Approximate values from a learned model (not calculations)

## amorphous Al49B39Si12 oxynitride with 50% N
ML-r2SCAN+rVV10 results
remark: a learned potential made the glass
mass density ρ_m: 2.72 g/cm³

## HfSrSeS2 (space group P4/mbm)
ML-r2SCAN+rVV10 results
estimated E_gap: 0.93 eV

## VZn3/GaN (000-1)
ML-DFT (r2SCAN) results
interface energy per unit area: 1.27 J m-2

## VBaF6 (space group P-1)
ML-hybrid DFT (HSE06) results
estimated E_gap: 3.25 eV

## amorphous Si–Te–Se (32 at.% Si, 49 at.% Te and 19 at.% Se)
an ML model of a learned potential results
ρ_mass: 3.93 g/cm³

## Mo2Mn2N3 (space group P2_1/c), (011) surface
ML-DFT (r2SCAN) results
r²SCAN adsorption energy of Cl: -2.12 eV

## Tc solute in Ti at 550 K
ML-DFT (r2SCAN) results
grain boundary segregation free energy: -0.44 eV

## OsUCsO6 (space group Imma)
ML-DFT (r2SCAN) results
effective mass of electrons: 2.28 mₑ

## InZn (space group P4/mmm)
ML-PBEsol with spin–orbit coupling results
bulk resistivity at room temperature: 7.3 μΩ-cm

## Gd2Si4Se11 (space group C2/c)
ML-r2SCAN and HSE06 results
electronic part of the relative permittivity (ε_el): 6.09

## orthorhombic CaMnO3 (010)/trigonal GeO2 (10-10)
ML-r2SCAN+rVV10 with HSE06 band edges results
VBO (CaMnO3 − GeO2): 1.21 eV

## Cr8NbTa3 (space group P3m1)
ML-DFT (r2SCAN) results
estimated E_gap: 0.00 eV

## NiTi6As2 (space group P-62m)
ML-DFT (r2SCAN) results
formation enthalpy: -0.73 eV atom⁻¹

## ScMnAl2 (space group Pbam)
ML-DFT (r2SCAN) results
compression modulus: 86 GPa

## Pa4Te4H4Se3S (space group Cc)
ML-r2SCAN+rVV10 results
formation enthalpy: -1.10 eV atom⁻¹

## GaPtMn2 (space group P4/mmm)
ML-DFT (r2SCAN) results
formation enthalpy: -0.51 eV atom⁻¹

## Fe3Pr2Ba5Rb5O15 (space group I-42d)
ML-r2SCAN+U and HSE06 results
electronic part of the relative permittivity (ε_el): 3.53

## Fe6GeSi (space group Pm-3), (211) surface
ML-DFT (PBEsol) results
specific surface energy: 2.43 J m-2

## Sc21Ge11 (space group Amm2), neutral Sc vacancy, Sc-rich
ML-DFT (r2SCAN) results
ΔE_f: 0.99 eV

## Mn5S4 (space group I4/m), (110) surface
ML-DFT (r2SCAN) results
r²SCAN adsorption energy of H: 0.51 eV

## Ge2S3 (space group P-31m)
ML-r2SCAN+D4 results
G: 13.4 GPa

## amorphous Ta64Na36 oxide
ML-r2SCAN with HSE06's shift results
remark: a learned potential made the glass; this method failed a lab check
estimated Tauc optical gap: 4.75 eV

## Ca5Au3 on InGaP2(001)
ML-DFT (r2SCAN) results
interface energy per unit area: -0.98 J m-2

## amorphous TiO1.71N0.19 on top of 4H-SiC
ML-r2SCAN with hybrid band edges results
remark: a learned potential made the glass; this method failed a lab check
CBO (Ti1O1.71N0.19 − 4H-SiC): -0.64 eV